Crystal  Space group  Theory  Result
orthorhombic In3MgO16Sb3W  Pnma, #62  ML-r²SCAN  highest Γ-point LO phonon wavenumber 857 cm⁻¹
rhombohedral CsSe2Y  R-3m, #166  ML-r²SCAN+rVV10 shifted to the HSE06 gap  RI at 589 nm (along c) 2.3
orthorhombic CaFeIr2Ta  Pbam, #55  ML-r²SCAN  absorptive part ε_2 of the interband dielectric function averaged from 800 to 2500 nm 30
tetragonal FeNiScSi  I-4m2, #119  ML-r²SCAN  R(550 nm) 50 %
triclinic Ag2S3SeSnSr  P1, #1  ML-r²SCAN+rVV10 and r²SCAN  polaron binding energy for holes 29 meV
monoclinic C14H16N2O6Zn  P2_1/c, #14  ML-r²SCAN+rVV10 shifted to the HSE06 gap  Abbe no. 28
triclinic C14H13AgP2S10  P-1, #2  ML-r²SCAN+rVV10  predicted smallest direct gap 2.0 eV
orthorhombic CaGa2Ni4  Cmmm, #65  ML-r²SCAN  bulk-to-shear modulus ratio 2.2